BaPt2Si2 [I4/mmm, no. 139], Pt_Si + Si_Pt antisite pair, charge: 0 by ML-DFT-r2SCAN -> energy to exchange two nearby atoms 1.4 eV
O5RhTiY [P21, no. 4], Y_Rh + Rh_Y antisite pair, charge: 0 by ML-DFT-r2SCAN -> energy to exchange two nearby atoms 2.1 eV
Al3CSc5 [P63/mcm, no. 193], Al_Sc + Sc_Al antisite pair, charge: 0 by ML-DFT-r2SCAN -> energy to exchange two nearby atoms 1.6 eV
BiInS5Sr2 [Cmc21, no. 36], Bi_In + In_Bi antisite pair, charge: 0 by ML-r²SCAN+rVV10 -> energy to exchange two nearby atoms 0.8 eV
ordered ZnSe0.5S0.5 [R3m, no. 160], S_Se + Se_S antisite pair, charge: 0 by ML-DFT-r2SCAN -> energy to exchange two nearby atoms -0.1 eV
Hf6CuBi2 [P-62m], Bi and Cu on each other's sites, charge: 0 by ML-DFT-r2SCAN -> energy to exchange two nearby atoms 1.8 eV
RhSr [Pnma, no. 62], Rh_Sr + Sr_Rh antisite pair, charge: 0 by ML-DFT-r2SCAN -> energy to exchange two nearby atoms 4.1 eV
AlNi3Si [C2/m, no. 12], Ni_Al + Al_Ni antisite pair, charge: 0 by ML-DFT-r2SCAN -> energy to exchange two nearby atoms 1.6 eV